Calculated results with some random noise added

{"formula": "monoclinic HfO2", "sg": "P21/c", "case": "Mg on Hf's site next to Sc on Hf's site", "xc": "approximate HSE06", "binding energy (positive if they attract) (Mg_Hf(0) + Sc_Hf(-1) → Mg_Hf–Sc_Hf(-1)) [eV]": 0.48}